Surrogate-model predictions

- ZrTe(10-11) with a Nb$_{3}$Au(110) overlayer: estimated r2SCAN+rVV10 work of separation 3.13 J/m²
- RbBr(100) with a Nb$_{5}$Se$_{4}$(110) overlayer: estimated r2SCAN+rVV10 (remark: this method failed a lab check: work of separation) work of separation 0.34 J/m²
- P63/m Nb3Te4(10-10) on Pm-3m TiIr3(100): estimated r2SCAN+rVV10 work of separation 2.49 J/m²
- SrCl$_{2}$(111) with a SeO$_{2}$(100) overlayer: estimated r2SCAN+rVV10 work of separation 0.36 J/m²
- TmMg(100) with a Ta$_{2}$GaC(0001) overlayer: estimated r2SCAN+rVV10 work of separation 3.37 J/m²
- R-3m CuRhO2(10-11) on Fm-3m ScN(100): estimated r2SCAN+rVV10 work of separation 1.77 J/m²
- BaF$_{2}$(110) with a TaSb$_{2}$(001) overlayer: estimated r2SCAN+rVV10 (remark: this method failed a lab check: work of separation) work of separation 0.98 J/m²
- Co$_{2}$B(110) with a Ho(0001) overlayer: estimated r2SCAN+rVV10 work of separation 4.29 J/m²
- Te(10-10) with an InBi(102) overlayer: estimated r2SCAN+rVV10 (remark: this method failed a lab check: work of separation) work of separation 0.34 J/m²
- PrMg(100) with a CoSi$_{2}$(110) overlayer: estimated r2SCAN+rVV10 work of separation 3.11 J/m²
- Cu3Au(111) on GaPO4(01−12) (berlinite structure): estimated r2SCAN+rVV10 (remark: this method failed a lab check: a work of adhesion's change between two substrates) work of separation 0.98 J/m²
- CoAl(110)/V$_{2}$C(110): estimated r2SCAN+rVV10 (remark: this method has passed no lab check, and failed one on pairs that react) work of separation 3.97 J/m²
- Re(10-10) with a TmMg(100) overlayer: estimated r2SCAN+rVV10 work of separation 3.62 J/m²
- P4/nmm HfSiS(001) on Fm-3m Cu(110): estimated r2SCAN+rVV10 work of separation 1.36 J/m²
- AlP(110) with a RbLaSe$_{2}$(10-14) overlayer: estimated r2SCAN+rVV10 work of separation 0.46 J/m²
- Sr$_{2}$Si(001) with a TaC(100) overlayer: estimated r2SCAN+rVV10 (remark: this method failed a lab check: work of separation) work of separation 1.01 J/m²
- BaZnOS(110) with a Hf(10-10) overlayer: estimated r2SCAN+rVV10 (remark: this method failed a lab check: work of separation) work of separation 3.1 J/m²
- Pt(111) on BaSO4(100) (baryte structure): estimated r2SCAN+rVV10 (remark: this method failed a lab check: a work of adhesion's change between two substrates) work of separation 0.52 J/m²
- t-ZrO$_{2}$(100) with a rhombohedral LaAlO$_{3}$(10-14) overlayer: estimated r2SCAN+rVV10 work of separation 1.87 J/m²
- Ni(100) with a V$_{3}$B$_{2}$(110) overlayer: estimated r2SCAN+rVV10 work of separation 5.72 J/m²
- Pm-3m BaSnO3(110) on Pa-3 PtAs2(110): estimated r2SCAN+rVV10 work of separation 1.5 J/m²
- SrPd$_{5}$(10-10) with a CoPt(101) overlayer: estimated r2SCAN+rVV10 work of separation 3.18 J/m²
- LiI(100) with a MgI$_{2}$(0001) overlayer: estimated r2SCAN+rVV10 work of separation 0.16 J/m²
- V$_{2}$O$_{5}$(001) with an Al$_{2}$TiO$_{5}$(010) overlayer: estimated r2SCAN+rVV10 work of separation 0.23 J/m²